compound; theory; remark; result
Ga0.125In0.875As/Al0.4375In0.5625As heterojunction on a (001) In0.375Al0.625As substrate; ML-HSE06 + SOC; this method failed a lab check; ΔE_v (In0.875Ga0.125As relative to In0.5625Al0.4375As) 0.34 eV
Al0.625In0.375Sb/GaSb heterojunction on a (001) GaAs substrate; ML-HSE06 + SOC; this method failed a lab check; ΔE_v (In0.375Al0.625Sb relative to GaSb) -0.13 eV